Estimated by a model fitted to DFT

1. InGaZnO4 in P2/m, Cd at a site normally held by Zn in the first coordination shell of the Zr_Zn substitutional defect, an ordered alloy: ML-predicted HSE06 binding energy of the neutral pair 0.13 eV
2. zinc-blende GaP, one Si atom in place of a host Ga atom in the first coordination shell of an interstitial Cr atom: estimated HSE06 complex binding energy for total charge +1 0.26 eV